Estimates, from a fitted model

For each compound: ML-estimated Debye temperature Θ_D [K]; ML-estimated enthalpy of formation [eV/atom]; ML-estimated volume per atom V₀ [Å³]; ML-estimated temperature of fusion [K]; ML-estimated bulk modulus [GPa]
Cmc21 Ba2SbAsZn: 205, -1.00, 33.4, 1394, 37.0
PdYSi₃: 403, -0.70, 17.35, 1506, 115
NiSbPt: 252, -0.35, 15.93, 1367, 166
LaGe₃: 288, -0.58, 21.6, 1374, 67
Al1.6In0.4Te3: 188, -0.62, 32.5, 1135, 26.8
Co6Mo6N: 462, -0.10, 12.44, 1667, 306
HfAsCo: 374, -0.85, 14.93, 1954, 176
FeCeSi₃: 427, -0.61, 16.57, 1581, 113
Sn₀.₇₁Te₀.₇Pb₀.₂₉Se₀.₃: 191, -0.36, 30.8, 1061, 43.5
Cl₃Ge₇: 235, -0.41, 24.4, 612, 28.4
AgSi₃Sr: 394, -0.26, 19.94, 1257, 76
STaNi6: 348, -0.35, 11.91, 1591, 194
RuS₁.₆O₀.₄: 514, -0.75, 14.02, 1693, 196
Pnma FeLuSi: 319, -0.63, 16.58, 1792, 120
Pd₂InSm: 221, -0.81, 19.92, 1580, 96
Fe₂Mg₄KH₁₃: 580, -0.32, 9.32, 1024, 51